ScGaO3 (R-3c)
functional: ML-r2SCAN, quasi-harmonic to first order
average linear CTE at 300 K (r2SCAN): 7 10⁻⁶/K

YCuIn (P-62m)
functional: ML-r2SCAN
α_V/3 at 300 K: 14 10⁻⁶/K

Al3Fe2 (P-3m1)
functional: ML-r2SCAN
α_V/3 at 300 K: 11 10⁻⁶/K

ordered CdTe0.75Se0.25 (P-43m)
functional: ML-r2SCAN+rVV10
α_V/3 at 300 K: 4 10⁻⁶/K

BeZnO2 (I-42d)
functional: ML-r2SCAN, quasi-harmonic to first order
average linear CTE at 300 K (r2SCAN): 5 10⁻⁶/K

Mo3Al4PO13 (C2)
functional: ML-r2SCAN, quasi-harmonic to first order
average linear CTE at 300 K (r2SCAN): 4 10⁻⁶/K

ZrHf3Ge2C2 (P63/mcm)
functional: ML-r2SCAN, quasi-harmonic to first order
average linear CTE at 300 K (r2SCAN): 7 10⁻⁶/K

Rh4Mg8Si (Fd-3m)
functional: ML-r2SCAN
α_V/3 at 300 K: 12 10⁻⁶/K

Cu2YGe2 (I4/mmm)
functional: ML-r2SCAN, quasi-harmonic to first order
average linear CTE at 300 K (r2SCAN): 14 10⁻⁶/K

SnSe7S8 (R3m)
functional: ML-r2SCAN+rVV10
α_V/3 at 300 K: 17 10⁻⁶/K

HgAu5Si (Pc)
functional: ML-r2SCAN, quasi-harmonic to first order
average linear CTE at 300 K (r2SCAN): 19 10⁻⁶/K

Ga14Au8K (I4mm)
functional: ML-r2SCAN
α_V/3 at 300 K: 17 10⁻⁶/K

InTi2N MAX phase
functional: ML-r2SCAN, quasi-harmonic to first order
average linear CTE at 300 K (r2SCAN): 9 10⁻⁶/K

SrSF (C2/m)
functional: ML-r2SCAN
α_V/3 at 300 K: 17 10⁻⁶/K

SnMg2Nd2GeO9 (C2)
functional: ML-r2SCAN
α_V/3 at 300 K: 9 10⁻⁶/K

calcium monoselenide (I432)
functional: ML-r2SCAN, quasi-harmonic to first order
average linear CTE at 300 K (r2SCAN): 14 10⁻⁶/K

VScBaRbO6 (Pm)
functional: ML-r2SCAN, quasi-harmonic to first order
average linear CTE at 300 K (r2SCAN): 13 10⁻⁶/K

CdSb2 (P43212)
functional: ML-r2SCAN, quasi-harmonic to first order
average linear CTE at 300 K (r2SCAN): 7 10⁻⁶/K

Ga3TlO6 (P-1)
functional: ML-r2SCAN
α_V/3 at 300 K: 6 10⁻⁶/K

PaScCeO6 (Imm2)
functional: ML-r2SCAN, quasi-harmonic to first order
average linear CTE at 300 K (r2SCAN): 9 10⁻⁶/K

LaGaSi3Ag6Rh3 (P2/m)
functional: ML-r2SCAN, quasi-harmonic to first order
average linear CTE at 300 K (r2SCAN): 14 10⁻⁶/K

Au5Ag7Zn3Li (P63/mmc)
functional: ML-r2SCAN, quasi-harmonic to first order
average linear CTE at 300 K (r2SCAN): 20 10⁻⁶/K

ScGeSi (Cmcm)
functional: ML-r2SCAN, quasi-harmonic to first order
average linear CTE at 300 K (r2SCAN): 13 10⁻⁶/K

GaLaSrTe4 (R3m)
functional: ML-r2SCAN
α_V/3 at 300 K: 13 10⁻⁶/K

TiCeRbS4 (P21/m)
functional: ML-r2SCAN
α_V/3 at 300 K: 20 10⁻⁶/K

NbV3C4 (Cm)
functional: ML-r2SCAN, quasi-harmonic to first order
average linear CTE at 300 K (r2SCAN): 7 10⁻⁶/K

Ag2HgSiSe4 (I-42m)
functional: ML-r2SCAN
α_V/3 at 300 K: 7 10⁻⁶/K

Bi2VLu (P21/m)
functional: ML-r2SCAN+rVV10, quasi-harmonic to first order
average linear CTE at 300 K (r2SCAN): 13 10⁻⁶/K

Ni3NbSe4 (Cm)
functional: ML-r2SCAN, quasi-harmonic to first order
average linear CTE at 300 K (r2SCAN): 12 10⁻⁶/K

Pt2CrV (Cmmm)
functional: ML-r2SCAN
α_V/3 at 300 K: 10 10⁻⁶/K

Y4CoSn8 (Pmm2)
functional: ML-r2SCAN, quasi-harmonic to first order
average linear CTE at 300 K (r2SCAN): 13 10⁻⁶/K

Zn5AuPd2 (I4/mmm)
functional: ML-r2SCAN, quasi-harmonic to first order
average linear CTE at 300 K (r2SCAN): 18 10⁻⁶/K